Mg3HfO5 in Pc, at 300 K | ML-r²SCAN | lattice thermal conductivity (c): 4.5 W/(m K)
monoclinic MgCdO2 in Cm, no. 8, calculated at 300 K | ML-r2SCAN+U | lattice thermal conductivity (c): 13.6 W/(m K)
La2Be2AsH3N6 in P1, at 300 K | ML-r²SCAN | lattice thermal conductivity (c): 3.6 W/(m K)
B6C in R-3m, at 300 K | ML-r²SCAN | lattice thermal conductivity (c): 150 W/(m K)
rhombohedral MnTi2Sb2(PO4)6 in R-3, no. 148, calculated at 300 K | ML-r2SCAN+U | lattice thermal conductivity (c): 1.14 W/(m K)
orthorhombic BaSn7P12 in P212121, no. 19, calculated at 300 K | ML-r²SCAN | lattice thermal conductivity (c): 1.63 W/(m K)
tetragonal CrZrMoO6 in P42nm, no. 102, calculated at 300 K | ML-r2SCAN+U | lattice thermal conductivity (c): 5.4 W/(m K)
rhombohedral Hf2MgPtO6 in R-3, no. 148, calculated at 300 K | ML-r²SCAN | lattice thermal conductivity (c): 6.8 W/(m K)
orthorhombic La2AmTaO7 in Imma, no. 74, calculated at 300 K | ML-r²SCAN | lattice thermal conductivity (c): 2.11 W/(m K)
orthorhombic Li2ZnSnO4 in Pmn21, no. 31, calculated at 300 K | ML-r²SCAN | lattice thermal conductivity (c): 15.8 W/(m K)
Sr2BeSb2 in I-42d, at 300 K | ML-r²SCAN | lattice thermal conductivity (c): 2.44 W/(m K)
Zr4Zn2SeN6 in I41/amd, at 300 K | ML-r²SCAN | lattice thermal conductivity (c): 3.26 W/(m K)
Cu2BeSnS4 in I-42m, at 300 K | ML-r²SCAN | lattice thermal conductivity (c): 6.8 W/(m K)
tetragonal Cs2PtF4 in P4/mmm, no. 123, calculated at 300 K | ML-r2SCAN+rVV10 | lattice thermal conductivity (c): 0.95 W/(m K)
monoclinic Cu2ZnGeO4 in P2/m, no. 10, calculated at 300 K | ML-r²SCAN | lattice thermal conductivity (c): 23.1 W/(m K)
KCdScTe3 in Cmcm, at 300 K | ML-r2SCAN+rVV10 | lattice thermal conductivity (c): 1.15 W/(m K)
monoclinic Ca2YSbO6 in Pc, no. 7, calculated at 300 K | ML-r²SCAN | lattice thermal conductivity (c): 1.57 W/(m K)
CaZn2Al2N4 in Cm, at 300 K | ML-r²SCAN | lattice thermal conductivity (c): 8.2 W/(m K)
tetragonal BaS2 in I4/mcm, no. 140, calculated at 300 K | ML-r2SCAN+rVV10 | lattice thermal conductivity (c): 3.02 W/(m K)
trigonal K2BaMg(PO4)2 in P-3, no. 147, calculated at 300 K | ML-r²SCAN | lattice thermal conductivity (c): 1.58 W/(m K)
orthorhombic Sr2AsN3 in Cmc21, no. 36, calculated at 300 K | ML-r²SCAN | lattice thermal conductivity (c): 5.7 W/(m K)
orthorhombic TbSbS in Pnma, no. 62, calculated at 300 K | ML-r²SCAN | lattice thermal conductivity (c): 2.70 W/(m K)
monoclinic Ba2In2O5 in P21/c, no. 14, calculated at 300 K | ML-r²SCAN | lattice thermal conductivity (c): 1.84 W/(m K)
hexagonal KAgTe in P63/mmc, no. 194, calculated at 300 K | ML-r2SCAN+rVV10 | lattice thermal conductivity (c): 0.66 W/(m K)